Estimates for ideal, clean interfaces

* Fd-3m ZrMo2(110) on P-31c Ti3O(10-11): ML-predicted r2SCAN+rVV10 work of separation 4.2 J/m²
* Pd2B (010) grown on Cu3Al (100): ML-predicted r2SCAN+rVV10 work of separation 2.6 J/m²
* Cu2GeTe3 (010) grown on B6As (10-11): ML-predicted r2SCAN+rVV10 (remark: this method failed a lab check: work of separation) work of separation 1.4 J/m²
* Rh(111) on SrMoO3(110) (cubic perovskite structure): ML-predicted r2SCAN+rVV10 (remark: this method has passed no lab check, and failed one on pairs that react) work of separation 2.2 J/m²